Calculated results with some random noise added

Q: What does approximate hybrid DFT (HSE06) give for the Mg-vacancy pair (Mg(B)–V(N)) in c-boron nitride?
A: The charge-state transition level (0/-) under the CBM is 0.69 eV.